Estimates, from a fitted model

# ML-estimated ε_∞; ML-estimated volume modulus [GPa]; ML-estimated highest optical phonon frequency [cm^-1]; ML-estimated formation enthalpy [eV/atom]; ML-estimated thermal conductivity [W/m·K]
CsNiCr2O8 | 3.9 28 966 -1.72 2.22
MgO9Pb3Ta2 | 5.6 110 832 -2.37 1.46
ordered Sr0.5Ba0.5Ga2S4 | 4.9 41 420 -1.42 1.10
PdBr | 7.5 32 239 -0.36 8.1
ordered Mg0.5Cd0.5S | 4.4 60 348 -1.21 5.8
hexagonal C0.9O0.1 (P63/mmc) | 5.0 69 1889 -0.09 34.1
Ba0.15Ca0.85Ti4Cu3O12 | 6.4 210 760 -2.60 3.09
Zn0.2Cd0.8P2 | 8 56 471 -0.23 3.32
PbZr0.51Ti0.49O3 | 5.8 100 753 -2.61 1.72
V2SnK2O7 | 3.4 53 891 -2.34 2.01
W2Nb3Mn6Sc3S22 | 10 64 414 -1.25 1.71
ScRb3TeCl10 | 3.1 15 338 -1.80 0.493
NaPGeO5 | 2.8 100 1172 -2.37 4.11
OsEuO3 | 9 200 607 -2.21 5.5
Zn2V0.25P0.75HO5 | 3.1 80 2501 -1.99 2.17
Al0.9Ga0.1N | 4.2 210 793 -1.55 27.7
ordered MgSn0.5Ge0.5As2 | 10 60 315 -0.35 4.80
Dy3AgS5 | 6.4 75 320 -1.95 1.43
Na0.75Li0.25HfNbO5 | 4.1 110 894 -3.09 1.85
Al0.01CoFe0.99O6Y2 | 5.2 180 665 -2.76 3.86
EuLiS2 | 6.2 53 310 -1.95 2.75
YbYO3 | 3.7 150 628 -3.87 4.39
LiCl3 | 3.2 12 470 -1.05 1.31
RbSe1.96Te0.04 | 5.1 13 267 -0.75 0.488
Hf0.82Y0.18O1.9 | 4.3 180 789 -3.86 2.15
TaTmSe4 | 9 45 248 -1.32 1.58
PN | 5.6 59 961 -0.02 48.0
HgH2 | 5.0 15 1646 0.26 2.90
V3BN6 | 9 140 1300 -0.68 11.3
Sc4GaAgS8 (F-43m) | 6.4 80 409 -1.71 2.07
NbNaSiO5 | 3.6 90 1084 -2.88 2.73
Si0.7Ge2.3Bi4O12 | 4.4 67 921 -1.77 2.06